These calculated values have been blurred a little, so none is exact.

If you need the binding energy (neutral pair from neutral constituents, positive = bound) for a B substitutional on Si complexed with a N substitutional on O in zircon-type hafnium silicate, approximate HSE06 hybrid DFT gives 0.9 eV.
Applied to Y on Zr's site next to interstitial H in ZrSiO4 (I41/amd), approximate HSE06 hybrid DFT gives the (0/2-) CTL below the CBM as about 1.4 eV.
The approximate r2SCAN meta-GGA barrier to long-range migration in three dimensions for N migration by the vacancy mechanism in SiC (F-43m, 3C, on C's site, paired with a vacancy of C, charge +1) is about 3.4 eV.
With approximate HSE06 hybrid DFT, the segregation energy from bulk Si0.5Ge0.5 for interstitial H at the Si0.5Ge0.5/Ge(001) interface (1.55×10¹⁴/cm²) (remark: the alloy is an ordered stand-in) is 0.11 eV.
In the approximate HSE06 + spin-orbit coupling description of GaAs0.8125Sb0.1875/GaAs on GaAs(001), the conduction-band offset (GaAs minus GaAs0.8125Sb0.1875) is about -0.20 eV.
Next is In_Si at the a-Ni0.50Si0.50/Si contact (plane 3, site 2, 4 Si neighbours, sample 3), where approximate r2SCAN (VASP, relaxed, spin orbit: False) puts the change in n-type Schottky barrier height at about 0.06 eV.
At the approximate HSE06 hybrid DFT level, the segregation energy from bulk GaSb for the hydrogen interstitial at the interface between InAs and the GaSb(001) substrate (1.33×10¹⁴/cm²) is about -0.1 eV.
We consider a Ge substitutional on Zr complexed with F at an interstitial site in monoclinic zirconia (P2_1/c, monoclinic) (remark: Ge_Zr–F_i can rearrange into a lower defect), for which the approximate HSE06 hybrid DFT (0/-) CTL above the VBM is 1.91 eV.
As for the Hf impurity in Pd at T = 900 K, the minimum segregation energy with approximate r2SCAN meta-GGA comes out at about 0.0 eV.
Q: What is the approximate r2SCAN meta-GGA minimum segregation energy for As in Ti at 900 K? A: about -0.6 eV.
In approximate HSE06 hybrid DFT, the (2+/+) CTL below the CBM associated with Ti on Hf's site next to a vacancy of Hf in HfSiO4 (I41/amd) (remark: the host may rearrange around Ti_Hf–v_Hf(+2); the host may rearrange around Ti_Hf–v_Hf(+1)) is about 6.42 eV.
